Machine-learning estimates (not first-principles results):

According to ML-r2SCAN meta-GGA, orthorhombic CrO9PRu2Sr2 [Imm2, No. 44] has a plasma energy of 1.28 eV. At the ML-r2SCAN meta-GGA level, tetragonal NSiSn [P4/nmm, No. 129] shows a plasma energy of 6.23 eV. According to ML-RPBE, the orthorhombic YZn (041) surface [Cmcm, No. 63] has an oxygen adsorption energy calculated with the RPBE functional of -2.70 eV. According to an ML model of a learned potential, non-crystalline Ga0.21Sb0.07Te0.72 has a density ρ of 5.52 g/cc. According to ML-r2SCAN meta-GGA, the (010) surface of YGa4 [Imma] has an electron work function of 4.23 eV. According to ML-r2SCAN meta-GGA, the tetragonal AlCuMg2S4 (100) surface [I-4, No. 82] has a surface energy σ of 1.00 J m⁻². According to ML-HSE06 hybrid DFT, non-crystalline MgSiTaOxNy (Mg:Si:Ta = 52:37:11, O:N = 73:27) (remark: a learned potential made the glass) has an estimated Eg (with band tails) of 4.13 eV. At the ML-r2SCAN meta-GGA level, the orthorhombic titanium dioxide (010) surface [Pnnm, No. 58] (from the bulk band edges) shows an ionization potential of 7.76 eV. According to ML-GW (G0W0 from r²SCAN), tetragonal Ga2GeS [I-42d, No. 122] has an estimated energy gap of 1.63 eV. According to an ML model of a learned potential, non-crystalline GeYOxNy (Ge:Y = 52:48, O:N = 63:37) has a density ρ of 4.73 g/cc. At the ML-r2SCAN meta-GGA level, largely disordered Co3Al on amorphous Al2O3 (remark: a learned potential made the glass) shows a work of separation W_sep without relaxation of 1.93 J m⁻². According to ML-r2SCAN meta-GGA, the hexagonal zinc metasilicate (20-23) surface [P63/mmc, No. 194] (from the bulk band edges) has an ionization potential of 7.44 eV.